C$_{8}$H$_{8}$Cl$_{2}$O$_{4}$Zn (space group Ccce, orthorhombic) by ML-r²SCAN + spin-orbit coupling => SOC-induced valence-band spin splitting 0.00 meV
KBaPS4 (space group P21/m) by ML-r²SCAN + spin-orbit coupling => SOC-induced valence-band spin splitting 0.00 meV
C20H28N4NiO14 (space group P-1) by ML-r²SCAN + spin-orbit coupling => SOC-induced valence-band spin splitting 0.00 meV
cesium gallium niobium oxide CsGa$_{2}$Nb$_{5}$O$_{16}$ (space group Pc, monoclinic) by ML-r²SCAN + spin-orbit coupling => SOC-induced valence-band spin splitting 0.20 meV
CsMg6AuSe8S2 (space group P-1) by ML-r²SCAN + spin-orbit coupling => SOC-induced valence-band spin splitting 0.00 meV
Rb2CeBr4I2 (space group C2/m) by ML-r²SCAN + spin-orbit coupling => SOC-induced valence-band spin splitting 0.00 meV
bismuth chloride Bi$_{2}$Cl$_{7}$ (space group Cc, monoclinic) by ML-r²SCAN + spin-orbit coupling => SOC-induced valence-band spin splitting 11.62 meV
potassium vanadium selenide KV$_{2}$Se$_{3}$ (space group P-3m1, trigonal) by ML-r²SCAN + spin-orbit coupling => SOC-induced valence-band spin splitting 0.00 meV
Li3Ce2Nb3GeO15 (space group C2/c) by ML-r²SCAN + spin-orbit coupling => SOC-induced valence-band spin splitting 0.00 meV
rubidium sodium phosphide RbNa$_{2}$P (space group Pmmn, orthorhombic) by ML-r²SCAN + spin-orbit coupling => SOC-induced valence-band spin splitting 0.00 meV
indium lead telluride In$_{2}$Pb$_{2}$Te$_{3}$ (space group C2/m, monoclinic) by ML-r²SCAN + spin-orbit coupling => SOC-induced valence-band spin splitting 0.00 meV
K$_{2}$Zn$_{2}$Ge$_{2}$O$_{7}$ (space group P-31m, trigonal) by ML-r²SCAN + spin-orbit coupling => SOC-induced valence-band spin splitting 0.00 meV
cesium rubidium titanium oxide Cs$_{4}$Rb$_{2}$Ti$_{2}$O$_{7}$ (space group P2$_{1}$/c, monoclinic) by ML-r²SCAN + spin-orbit coupling => SOC-induced valence-band spin splitting 0.00 meV
C$_{15}$H$_{9}$Cl$_{2}$NF$_{3}$ (space group P-1, triclinic) by ML-r²SCAN + spin-orbit coupling => SOC-induced valence-band spin splitting 0.00 meV
Ba$_{2}$Zn$_{2}$As$_{2}$O (space group I4/mmm, tetragonal) by ML-r²SCAN + spin-orbit coupling => SOC-induced valence-band spin splitting 0.00 meV
sodium lead bismuth bromide NaPbBiBr$_{6}$ (space group P-31c, trigonal) by ML-r²SCAN + spin-orbit coupling => SOC-induced valence-band spin splitting 0.00 meV